Rough figures, taken from calculations and perturbed at random.

The approximate dielectric-dependent hybrid + SOC data give the valence band offset (LaLuO<sub>3</sub> relative to SrHfO<sub>3</sub>) for the interface of LaLuO<sub>3</sub> with SrHfO<sub>3</sub> (substrate: SrHfO<sub>3</sub>(001)) as about 1.03 eV.
Within approximate HSE06 + SOC, the valence band offset (Ge relative to In<sub>0.0625</sub>Ga<sub>0.9375</sub>As<sub>0.875</sub>Sb<sub>0.125</sub>) for the interface of Ge with In<sub>0.0625</sub>Ga<sub>0.9375</sub>As<sub>0.875</sub>Sb<sub>0.125</sub> (substrate: GaAs(110)) comes to 0.33 eV.
For the interface of Cd<sub>x</sub>Mg<sub>1−x</sub>Te (x = 0.875) with MgSe<sub>1−x</sub>Te<sub>x</sub> (x = 0.875) (substrate: MgSe<sub>0.125</sub>Te<sub>0.875</sub>(110)), we find the approximate HSE06 + SOC valence band offset (Cd<sub>0.875</sub>Mg<sub>0.125</sub>Te relative to MgSe<sub>0.125</sub>Te<sub>0.875</sub>) to be about 0.6 eV.
The approximate HSE06 + SOC prediction for the valence band offset (InP relative to In<sub>0.75</sub>Ga<sub>0.25</sub>As) of the interface of InP with In<sub>x</sub>Ga<sub>1−x</sub>As (x = 0.75) (substrate: InP(001)) is -0.49 eV.
Approximate HSE06 + SOC predicts the valence band offset (Si<sub>0.375</sub>Ge<sub>0.625</sub> relative to Ge<sub>0.9375</sub>Sn<sub>0.0625</sub>) for the interface of Si<sub>1−x</sub>Ge<sub>x</sub> (x = 0.625) with Ge<sub>1−x</sub>Sn<sub>x</sub> (x = 0.0625) (substrate: Si<sub>0.375</sub>Ge<sub>0.625</sub>(110)) to be about -0.62 eV.
The approximate HSE06 + SOC prediction for the valence band offset (InSb relative to In<sub>0.75</sub>Al<sub>0.25</sub>Sb) of the interface of InSb with In<sub>x</sub>Al<sub>1−x</sub>Sb (x = 0.75) (substrate: In<sub>0.75</sub>Al<sub>0.25</sub>Sb(110)) is about 0.1 eV.
Approximate HSE06 + SOC valence band offset (Al<sub>0.625</sub>Ga<sub>0.375</sub>Sb relative to GaSb) for Al0.625Ga0.375Sb/GaSb on GaSb(001): about -0.3 eV.
For reference, the approximate HSE06 + SOC valence band offset (Ge relative to GaAs<sub>0.6875</sub>P<sub>0.3125</sub>) for the interface of Ge with GaAs<sub>1−x</sub>P<sub>x</sub> (x = 0.3125) (substrate: ZnSe(110)) is 0.48 eV.
